Within ML-r²SCAN+rVV10, Tl2PtBr4O2 [C2/m] is found to have a hole mass of 1.1 m_e. Within ML-r2SCAN meta-GGA, NaLi3FeSbS6 [P-1] is found to have a hole mass of 3.2 m_e. HfScTi₁₈Cu₂O₄₀ [C2/m, No. 12] was studied in ML-r2SCAN meta-GGA, where its hole mass equals 23 m_e. Within ML-r2SCAN meta-GGA, Sn₂₁O₆(OH)₁₄F₁₆ [R32, No. 155] is found to have a hole mass of 13 m_e.